These calculated values have been blurred a little, so none is exact.

With the approximate HSE06 functional, the migration barrier (within the (0 0 1) plane) for nitrogen diffusing interstitially in hexagonal La2O3 (P-3m1, no. 164, -3 charge state) works out to about 0.82 eV.
The short answer is that the approximate r2SCAN solute-vacancy binding energy (positive if they attract) for Nb migration by the vacancy mechanism in Ag (Fm-3m, fcc, on Ag's site, paired with a vacancy of Ag) is about -0.01 eV.
Here the top of the highest hop in which the guest moves for vacancy-mediated boron diffusion on the gallium sublattice in zinc-blende GaSb (F-43m, no. 216, -3 charge state) is given by approximate HSE06 as 2.39 eV.
Method: approximate HSE06; property: transition level above valence band (0/-2); structure: the aluminum-yttrium pair (Al_{Ti}–Y_{Ti}) in anatase TiO2; value: 0.9 eV.
Using approximate r2SCAN, we find that the migration barrier (along [0 1 0]) for calcium diffusing interstitially in β-Ga2O3 (C2/m, no. 12, +2 charge state) is about 0.6 eV.
For the β-Ga1.75Al0.25O3/β-In0.5Al0.5GaO3 heterojunction, strained to β-Ga2O3 (001), the approximate dielectric-dependent hybrid + SOC electron barrier from the first layer into the second is -0.06 eV.
